To the reader: each result here is what a machine-learned model estimates the named functional would give, not a calculation or measurement. Some random noise has been added.

The ML-estimated HSE06 binding energy (cost of moving the two defects far apart, all species neutral) for a single As atom replacing Si directly beside a single Te atom replacing O in HfSiO4 is 0.2 eV.
System: GaSb containing a single Ag atom replacing Ga and one Y atom in place of a host Ga atom as nearest neighbours; functional: ML-estimated HSE06; pair stabilization energy (energy saved by combining two neutral defects into a neutral complex): 0.9 eV.
Checked the ML-estimated HSE06 neutral-pair binding energy (positive when the pair is more stable than its separate neutral parts) for the nearest-neighbour configuration of a vacancy on the Al sublattice and the Cu-on-Al substitution in θ-Al2O3 and got about 1.9 eV.
[ML-estimated HSE06] The complex binding energy (sum of the two neutral formation energies minus that of the neutral pair) for Cl substituting for Se and an extra O atom on the monolayer in adjacent positions in the monolayer WSe2 lattice is 2.03 eV.
Property: binding energy; system: interstitial Li and one As atom in place of a host O atom on neighbouring sites in MgO (remark: all defects neutral); ML-estimated HSE06 value: 4.9 eV.
ML-estimated HSE06 | the centre in rutile TiO2 resulting from the capture of Co at an interstitial site by a single Ti vacancy (remark: all defects neutral) | pair binding energy | about 7.3 eV
With ML-estimated HSE06, the binding energy (cost of moving the two defects far apart, all species neutral) for Mn at an interstitial site paired with Se substituting for N at nearest-neighbour distance in GaN is about 0.7 eV.
Modelling the nearest-neighbour pair of the Mn interstitial and one Au atom in place of a host Ti atom in SrTiO3 with ML-estimated HSE06, one finds that the pair binding energy (neutral charge states, negative if unbound) is about 4.9 eV.
For a defect pair in anatase TiO2 with an extra Ag atom between lattice sites next to a single Sb atom replacing Ti, the binding energy (cost of moving the two defects far apart, all species neutral) expected from ML-estimated HSE06 is 0.0 eV.
The ML-estimated HSE06 result for the binding energy (separated minus paired, all defects neutral) of a single Mg atom replacing La in the first coordination shell of one Pd atom in place of a host Al atom in LaAlO3 (R-3c) is about 1.2 eV.
The ML-estimated HSE06 data give the binding energy (energy released when two neutral defects form a neutral pair) for interstitial Cl and Pt on the Si sublattice on neighbouring sites in Si2N2O (Cmc21) as about 2.9 eV.
The ML-estimated HSE06 data give the complex binding energy (sum of the two neutral formation energies minus that of the neutral pair) for interstitial Mn next to Ba occupying one Al site in α-Al2O3 as 6.54 eV.
